Estimated by a model fitted to DFT

surrogate r²SCAN+rVV10 gives P-3m1 Sb2Te(0001) on Pm-3m LuMg(110) a work of separation of 1.52 J/m².
surrogate r²SCAN+rVV10 predicts that cubic FeNi3(110) grown on trigonal GaAsO4(01-12) (remark: this method failed a lab check: work of separation) has a work of separation of 1.85 J/m².
surrogate r²SCAN+rVV10 gives rhombohedral Bi(0001) grown on hexagonal CdSe(11-20) (remark: this method failed a lab check: work of separation) a work of separation of 0.3 J/m².
surrogate r²SCAN+rVV10 predicts that Fm-3m HfN(100) on I4/mmm Ca4As2O(001) (remark: this method failed a lab check: work of separation) has a work of separation of 0.87 J/m².
surrogate r²SCAN+rVV10 gives hexagonal TiB2(10-12) grown on cubic CdS(110) (remark: this method failed a lab check: work of separation) a work of separation of 1.97 J/m².
surrogate r²SCAN+rVV10 predicts that P3221 SiO2(10-10) on P3121 GaPO4(10-10) has a work of separation of 2.57 J/m².
surrogate r²SCAN+rVV10 gives tetragonal Mn2Au(001) grown on cubic HfN(100) a work of separation of 3.59 J/m².
surrogate r²SCAN+rVV10 gives a CuPd(110) coating on BaSO4(100) (remark: this method failed a lab check: a work of adhesion's change between two substrates) a work of separation of 0.64 J/m².